Estimates, from a fitted model

# ML-estimated elastic stiffness constant C13 [GPa]
Ti₃Te: 68
RbTcS₄: 11.2
LuIO₄: 56
Te2Cl: 13.2
F₂: 2.73
strontium orthogermanate: 57
HoTl2: 46.0
ZrTi2Ga4: 63
NiBrF: 15.6
HKLi₄S₂Se: 18.3
CaNi(CO₃)₂: 71
Ge₂Bi₄H₂O₉: 33.7
CrB₁.₈P₀.₂: 97
Pr2Ta3Au: 80
Mg₃Si: 27.2
Br₅MgTl₃: 12.7
DyNi₂CO₂: 115
CaAs₂: 22.2
Nd₁.₅Ho₀.₅O₃: 98